Q: What does ML-r2SCAN meta-GGA give for ZrCo₂ (space group Fd3̄m)?
A: The Debye characteristic temperature from the first moment of the phonon spectrum is 352 K.

Task: estimate the ML-r2SCAN meta-GGA result for Sr₃In₃NbSi₂O₁₄ (space group P321).
Answer: Debye characteristic temperature from the first moment of the phonon spectrum 710 K

Q: What does ML-r2SCAN meta-GGA give for CaIrP (space group P6̄m2)?
A: The Debye characteristic temperature from the first moment of the phonon spectrum is 368 K.

Task: estimate the ML-r2SCAN+rVV10 result for C₁₆H₁₄ClNO₃S (space group P1).
Answer: Debye characteristic temperature from the first moment of the phonon spectrum 2069 K

Q: What does ML-r2SCAN+rVV10 give for La3S4 (space group Pbam)?
A: The Debye characteristic temperature from the first moment of the phonon spectrum is 313 K.

Task: estimate the ML-r2SCAN meta-GGA result for NaTaO₃ (space group R3̄).
Answer: Debye characteristic temperature from the first moment of the phonon spectrum 672 K

Q: What does ML-r2SCAN meta-GGA give for SmDyMo₃O₁₂ (space group P2₁/c)?
A: The Debye characteristic temperature from the first moment of the phonon spectrum is 723 K.

Task: estimate the ML-r2SCAN+rVV10 result for CsTi₂Te₂S₂ (space group Pnma).
Answer: Debye characteristic temperature from the first moment of the phonon spectrum 316 K

Task: estimate the ML-r2SCAN meta-GGA result for IrTeSe (space group P213).
Answer: Debye characteristic temperature from the first moment of the phonon spectrum 286 K

Task: estimate the ML-r2SCAN meta-GGA result for LaRu₃Si₂ (space group P6/mmm).
Answer: Debye characteristic temperature from the first moment of the phonon spectrum 385 K

Q: What does ML-r2SCAN meta-GGA give for K₂Zr(NH₂)₆ (space group R3̄c)?
A: The Debye characteristic temperature from the first moment of the phonon spectrum is 2072 K.

Q: What does ML-r2SCAN meta-GGA give for MgGa₂Si₂ (space group P3̄m1)?
A: The Debye characteristic temperature from the first moment of the phonon spectrum is 370 K.

Q: What does ML-r2SCAN+rVV10 give for Li₂SmP₂S₇ (space group C2)?
A: The Debye characteristic temperature from the first moment of the phonon spectrum is 513 K.

Q: What does ML-r2SCAN meta-GGA give for KH₂Ac₁₀O₈S₄ (space group P1̄)?
A: The Debye characteristic temperature from the first moment of the phonon spectrum is 450 K.

Task: estimate the ML-r2SCAN meta-GGA result for Ba3Sr4Mg4F22 (space group I-4).
Answer: Debye characteristic temperature from the first moment of the phonon spectrum 460 K

Q: What does ML-r2SCAN meta-GGA give for Rb₃SbO₄ (space group Pnma)?
A: The Debye characteristic temperature from the first moment of the phonon spectrum is 459 K.

Q: What does ML-r2SCAN meta-GGA give for Cs₂HfInGe₃H₁₂N₁₁ (space group P2₁)?
A: The Debye characteristic temperature from the first moment of the phonon spectrum is 1747 K.

Q: What does ML-r2SCAN+rVV10 give for Tl3Te2Pb3Se4 (space group R3)?
A: The Debye characteristic temperature from the first moment of the phonon spectrum is 143 K.

Task: estimate the ML-r2SCAN+U result for CoOF (space group P4₁2₁2).
Answer: Debye characteristic temperature from the first moment of the phonon spectrum 639 K

Task: estimate the ML-r2SCAN meta-GGA result for Zn₃Cu₃N₂F₂₇ (space group C2).
Answer: Debye characteristic temperature from the first moment of the phonon spectrum 654 K

Task: estimate the ML-r2SCAN meta-GGA result for Ca₂ScHfSi₂O₉F (space group Pmm2).
Answer: Debye characteristic temperature from the first moment of the phonon spectrum 797 K

Q: What does ML-r2SCAN meta-GGA give for KTlO₂ (space group R3̄m)?
A: The Debye characteristic temperature from the first moment of the phonon spectrum is 435 K.

Task: estimate the ML-r2SCAN meta-GGA result for Ir4B3 (space group C2/c).
Answer: Debye characteristic temperature from the first moment of the phonon spectrum 555 K

Task: estimate the ML-r2SCAN+rVV10 result for Ca₂Y₂Mn₃Ga₆Te₁₇ (space group I4̄).
Answer: Debye characteristic temperature from the first moment of the phonon spectrum 229 K

Q: What does ML-r2SCAN meta-GGA give for Na3TiSc3O8 (space group C2/m)?
A: The Debye characteristic temperature from the first moment of the phonon spectrum is 665 K.

Task: estimate the ML-r2SCAN meta-GGA result for Ra3Ga3NbSi2O14 (space group P321).
Answer: Debye characteristic temperature from the first moment of the phonon spectrum 728 K

Q: What does ML-r2SCAN+rVV10 give for Mg₆Sb₂Te₃ (space group P4̄2m)?
A: The Debye characteristic temperature from the first moment of the phonon spectrum is 311 K.

Q: What does ML-r2SCAN+U give for Y₃Ga₃Lu₂O₁₂ (space group Ia3̄d)?
A: The Debye characteristic temperature from the first moment of the phonon spectrum is 661 K.

Task: estimate the ML-r2SCAN meta-GGA result for ZnFe₃ (space group P6₃/mmc).
Answer: Debye characteristic temperature from the first moment of the phonon spectrum 359 K

Q: What does ML-r2SCAN meta-GGA give for ZnSnBr4 (space group P-1)?
A: The Debye characteristic temperature from the first moment of the phonon spectrum is 192 K.

Task: estimate the ML-r2SCAN meta-GGA result for MgCdSn₂F₈ (space group P1).
Answer: Debye characteristic temperature from the first moment of the phonon spectrum 439 K

Q: What does ML-r2SCAN meta-GGA give for Li₃RaP₂ (space group C2/m)?
A: The Debye characteristic temperature from the first moment of the phonon spectrum is 450 K.